ML-r2SCAN+rVV10 gives amorphous Ti49Si33Zr18 oxide (remark: a learned potential made the glass) a formation energy of -3.23 eV/atom.
ML-r²SCAN predicts that glassy boron-nitrogen (47 at.% B and 53 at.% N, mass density 2.151 g cm⁻³) (remark: a learned potential made the glass) has a static dielectric constant of 5.91.
ML-r²SCAN gives YNiIr₂B₂ (Cmmm) a shear modulus of 127 GPa.
an ML model of a dielectric-dependent hybrid with spin–orbit coupling predicts that BaSnO3/LaYO3 on LaInO3(001) (remark: this method failed a lab check) has an electron barrier from the first layer into the second of 3.95 eV.
ML-r2SCAN+rVV10 with HSE06 band edges gives the interface between Pd(111) and Sb₂O₃(100) (valentinite structure) an electron barrier of 1.61 eV.
ML-r²SCAN predicts that CuAgIrPd₈ (Amm2) has a formation energy of 0.03 eV per atom.
ML-r²SCAN predicts that a neutral cesium vacancy defect (Vac_Cs) in Cs₄NpO₄(OH)₃·2H₂O (P-1) (at the Cs-rich extreme) has a formation energy of 4.47 eV.
ML-HSE06 with spin–orbit coupling gives the CdSTe (Te content 25%)/GaAs heterojunction, (001) orientation, at the in-plane lattice constant of GaAs (remark: this method failed a lab check) a hole barrier from the first layer into the second of -0.50 eV.
ML-r2SCAN+rVV10 gives a PdInAl₂(2 1 2) slab (P4₂/mnm) a surface energy of 1.10 J/m².
ML-r²SCAN predicts that La₂MnGeS₆ (R-3) has a hole mass of 0.97 m_e.
ML-r²SCAN predicts that the La impurity in Al at T = 850 K has a free energy of segregation to grain boundaries of -1.79 eV.
ML-r2SCAN+rVV10 predicts that amorphous Te75Sr10Si9Ta6 oxide (remark: a learned potential made the glass) has a formation energy of -1.57 eV/atom.